{"compound": "BiIn₂₈Ga₃O₄₈", "space_group": "P1̄, triclinic", "system": "(001) surface", "method": "ML-r2SCAN", "surface energy [J/m²]": 1.02}
{"compound": "amorphous P63Ta37 oxide", "method": "ML-r2SCAN+rVV10", "remark": "a learned potential made the glass", "Young's modulus [GPa]": 67}
{"compound": "amorphous La52Hf32Nb16 oxide", "method": "ML-r2SCAN+rVV10", "remark": "a learned potential made the glass", "formation energy [eV/atom]": -3.63}
{"compound": "amorphous Si83Zr17 oxynitride with 40% N", "method": "ML-r2SCAN+rVV10", "remark": "a learned potential made the glass", "formation energy [eV/atom]": -2.21}
{"compound": "Na₂HfSi₂O₇", "space_group": "P1̄, triclinic", "system": "Al substituting for Hf (AlHf)", "method": "ML-r2SCAN with HSE06 band edges", "remark": "further charges may be stable", "transition level above valence band (0/-1) [eV]": 1.95}
{"compound": "CdTi₄(SbO₄)₆", "space_group": "P1̄, triclinic", "method": "ML-r2SCAN", "electronic permittivity by r2SCAN": 4.84}
{"compound": "Li3CeSb2", "space_group": "P-3m1", "method": "ML-r2SCAN and HSE06", "static permittivity": 24.3}
{"compound": "Sr₄AcTh₂O₁₀", "space_group": "R3̄, rhombohedral", "method": "ML-r2SCAN+U and HSE06", "electronic permittivity": 3.52}
{"compound": "Fe₃Co₄", "space_group": "I4/mmm, tetragonal", "method": "ML-r2SCAN", "plasma frequency [eV]": 6.88}
{"compound": "amorphous Y55Ti26Al19 oxide", "method": "ML-r2SCAN with HSE06's shift", "remark": "a learned potential made the glass; this method failed a lab check", "predicted Tauc gap [eV]": 4.58}
{"compound": "Bi in Ni at 850 K", "method": "ML-r2SCAN", "free energy of segregation to grain boundaries [eV]": -1.14}
{"compound": "amorphous AlNbO4 on GaN", "method": "ML-r2SCAN with hybrid band edges", "remark": "a learned potential made the glass; this method failed a lab check", "electron barrier [eV]": 1.34}